Estimates, from a fitted model

Columns: ML-estimated band gap energy [electron volts]; ML-estimated compression modulus [GPa]
Cs3Y0.99Ce0.01P2O8 = 7.07, 47.7
Cd3As2S8 = 2.43, 31.4
Ba(LaSe2)2 = 2.19, 55
Tl0.92Na0.08InSiS4 = 2.71, 25.8
LaCsSnO4 = 4.23, 90
Cs2NaSc0.53Dy0.47I6 = 3.21, 13.0
In0.95Al0.05As = 0.52, 60
Li4HgBaSn2S8 = 2.48, 38.0
Na2In3CuSe6 (C2/c) = 1.63, 32.5
Na3Sr2In3Se8 = 2.54, 31.1
Bi1.04Sb0.96YO4Cl = 2.27, 76
BaLi2SiS4 = 4.22, 44.6
RbOsO3 = 0.19, 87
TbCoS3 = 0.68, 89
Tl2In2SeTe0.25S2.75 = 2.12, 30.6
W0.9Bi0.1O3 = 2.64, 89
K3Sb2Br9 = 2.48, 13.7
In2Te1.2O1.8 = 1.02, 48.1
Pr2Al3Hg3B2S12 = 2.68, 42.6
Tl1.28Cu0.72BiP2S7 = 1.41, 28.7
BaSr2Ge2O7 = 4.91, 79
AgBiS0.48Te1.52 = 0.19, 46.0
HgNa2O8Si3 = 4.33, 60
SrSbO2Br (I4/mmm) = 3.43, 43.9